- Pmmn copper monotelluride (001)/P-43m copper tantalum selenide (110) junction, lattice match 3: ML-r2SCAN+rVV10 (remark: this method failed a lab check) separation work 0.40 J/m2
- P4/mmm NbIr(110) on P212121 BeO2H2(001), fit 3: ML-r2SCAN+rVV10 (remark: this method failed a lab check) separation work 1.35 J/m2
- P4/nmm HfSiS(001)/P-6m2 zirconium monotelluride (11-20) junction, lattice match 3: ML-r2SCAN+rVV10 (remark: this method failed a lab check) separation work 0.91 J/m2
- I4/mmm indium(001)/I4/mmm Ba3In2O6(001) junction: ML-r2SCAN+rVV10 (remark: this method failed a lab check) separation work 0.73 J/m2
- Pm-3m MgPd(110)/I4/mmm lanthanum oxytelluride (103) junction: ML-r2SCAN+rVV10 (remark: this method failed a lab check) separation work 1.07 J/m2
- Amm2 barium titanate (100)/P4/nmm BaZrN2(001) junction: ML-r2SCAN+rVV10 (remark: this method failed a lab check) separation work 3.01 J/m2
- Fm-3m Pt(110) on R-3m RbHoO2(10-14): ML-r2SCAN+rVV10 (remark: this method failed a lab check) separation work 1.55 J/m2
- Fm-3m KF(100) on Pnma TlF3(010): ML-r2SCAN+rVV10 (remark: this method failed a lab check) separation work 0.32 J/m2
- Pm-3m FeCo(110)/R-3m sodium lutetium sulfide (10-14) junction: ML-r2SCAN+rVV10 (remark: this method failed a lab check) separation work 1.27 J/m2
- P6/mmm TaB2(10-11) on Pm-3m YMg(100): ML-r2SCAN+rVV10 (remark: this method failed a lab check) separation work 2.89 J/m2
- P4/nmm strontium hydride bromide (001)/I-42d silver gallium telluride (110) junction: ML-r2SCAN+rVV10 (remark: this method failed a lab check) separation work 0.17 J/m2
- Cmc21 Mg2PN3(100) on Immm LiC(101): ML-r2SCAN+rVV10 (remark: this method failed a lab check) separation work 1.00 J/m2
- Pm-3m PrMg(110)/P6_3mc gallium nitride (10-10) junction: ML-r2SCAN+rVV10 (remark: this method failed a lab check) separation work 2.47 J/m2
- P3_121 germanium dioxide (10-11)/F-43m lithium zinc nitride (110) junction: ML-r2SCAN+rVV10 (remark: this method failed a lab check) separation work 2.25 J/m2
- P6/mmm scandium diboride (10-11)/P6_3mc cadmium selenide (11-20) junction: ML-r2SCAN+rVV10 (remark: this method failed a lab check) separation work 1.29 J/m2
- P6_3/mmc Nb2AlC(0001)/P4_2/mnm titanium dioxide (110) junction: ML-r2SCAN+rVV10 (remark: this method failed a lab check) separation work 2.65 J/m2